Estimated by a model fitted to DFT

[ML-r2SCAN+rVV10] Ti3AlC(100) [Pm-3m] with a Nb(110) [Im-3m] overlayer: separation work = 3.99 J/m^2
[ML-r2SCAN+rVV10] Fm-3m Ni(111) on I4/mmm Gd2BiO2(001): separation work = 3.04 J/m^2
[ML-r2SCAN+rVV10] Mg2Si(110) [Fm-3m] with a Cu(111) [Fm-3m] overlayer (remark: this method failed a lab check: work of separation): separation work = 2.3 J/m^2
[ML-r2SCAN+rVV10] RbSmO2(0001) [R-3m] with a WS2(0001) [P6_3/mmc] overlayer: separation work = 0.27 J/m^2
[ML-r2SCAN+rVV10] In2Si2O7(110) [C2/m] with an Os(0001) [P6_3/mmc] overlayer (remark: this method failed a lab check: work of separation): separation work = 1.79 J/m^2
[ML-r2SCAN+rVV10] SnSb2Te4(0001) [R-3m] with a CaWO4(112) [I4_1/a] overlayer: separation work = 0.28 J/m^2
[ML-r2SCAN+rVV10] KCl(100) [Fm-3m] with a MgTe(10-10) [P6_3mc] overlayer: separation work = 0.32 J/m^2
[ML-r2SCAN+rVV10] Nb-terminated NbB2(0001)–CuAu(101) interface (remark: this method has passed no lab check, and failed one on pairs that react): ideal work of separation (W_sep) = 4.02 J/m^2
[ML-r2SCAN+rVV10] PbO(100) [Pbcm] with a ScPt3(111) [Pm-3m] overlayer (remark: this method failed a lab check: work of separation): separation work = 1.11 J/m^2
[ML-r2SCAN+rVV10] Ga2Se3(010) [Cc] with an YF3(010) [Pnma] overlayer: separation work = 0.33 J/m^2
[ML-r2SCAN+rVV10] TaSi2(10-11) [P6_422] with a MoC(10-10) [P-6m2] overlayer: separation work = 4.2 J/m^2
[ML-r2SCAN+rVV10] Mg(10-10) [P6_3/mmc] with a TbMg(111) [Pm-3m] overlayer: separation work = 1.65 J/m^2
[ML-r2SCAN+rVV10] I4/mcm Mo2B(211) on R-3m Cs2O(0001) (remark: this method failed a lab check: work of separation): separation work = 0.63 J/m^2
[ML-r2SCAN+rVV10] WSe2(0001) [P6_3/mmc] with an AgInSe2(101) [I-42d] overlayer: separation work = 0.22 J/m^2
[ML-r2SCAN+rVV10] CsCl(110) [Pm-3m] with a ScPt(111) [Pm-3m] overlayer (remark: this method failed a lab check: work of separation): separation work = 0.71 J/m^2
[ML-r2SCAN+rVV10] ZnTe(110) [F-43m] with a NaAlF4(010) [Cmcm] overlayer: separation work = 0.19 J/m^2
[ML-r2SCAN+rVV10] NiMnSb(111) [F-43m] with an In(101) [I4/mmm] overlayer: separation work = 2.03 J/m^2
[ML-r2SCAN+rVV10] Mo-terminated MoB2(0001)–Al3Sc(111) interface (remark: this method has passed no lab check, and failed one on pairs that react): ideal work of separation (W_sep) = 3.92 J/m^2
[ML-r2SCAN+rVV10] TbZn(110) [Pm-3m] with a Mo5Si3(110) [I4/mcm] overlayer: separation work = 3.26 J/m^2
[ML-r2SCAN+rVV10] Ta6S(100) [C2/c] with a Cu3Sn(100) [Pmmn] overlayer: separation work = 2.82 J/m^2
[ML-r2SCAN+rVV10] SrF2(111) [Fm-3m] with a SrMg2Bi2(0001) [P-3m1] overlayer: separation work = 0.61 J/m^2
[ML-r2SCAN+rVV10] MoC(11-20) [P-6m2] with a Ta2C(0001) [P-3m1] overlayer: separation work = 5.32 J/m^2
[ML-r2SCAN+rVV10] Si3N4(10-10) [P31c] with a K2SiF6(110) [Fm-3m] overlayer: separation work = 1.15 J/m^2
[ML-r2SCAN+rVV10] Na2Te(111) [Fm-3m] with a ZrSiS(001) [P4/nmm] overlayer (remark: this method failed a lab check: work of separation): separation work = 0.27 J/m^2